* K3VO3S in R3c, No. 161: ML-DFT (r2SCAN) hole effective mass along [001] 7.9 m_e